Learned estimates of DFT results for possibly hypothetical materials

## PbSc4O7 in Pmn21, F on O's site
ML-r²SCAN with HSE06 band edges results
remark: further charges may be stable
transition level ε(+1/0) measured from the VBM: 3.6 eV